formula & space group & system & functional & formation energy [eV] \\
\hline
NaAlSe$_{2}$ & C2/c, no. 15 & neutral vacancy on the Se sublattice, under selenium-rich conditions & ML-r2SCAN & 3.4 \\
CaGa$_{2}$O$_{4}$ & Fd$\bar{3}$m, no. 227 & neutral vacancy on the O sublattice, under oxygen-rich conditions & ML-r2SCAN & 5.2 \\
CaGa$_{2}$C$_{2}$ & P$\bar{3}$m1, no. 164 & neutral vacancy on the Ga sublattice, under gallium-rich conditions & ML-r2SCAN & 3.2 \\
Cs5U2S4IH8 & Immm & neutral S vacancy, S-rich & ML-r²SCAN+rVV10 & 3.2 \\